Estimates, from a fitted model

# ML-estimated rigidity modulus [GPa]; ML-estimated Debye characteristic temperature [kelvin]; ML-estimated Young modulus [GPa]; ML-estimated volume per atom [Å³]
CrFeCo: 80 461 221 11.72
Fe<sub>3</sub>V<sub>3</sub>C: 100 514 272 11.07
La0.4Li0.6: 11 209 25.9 27.9
K<sub>2</sub>C<sub>3</sub>: 9 253 23.1 22.4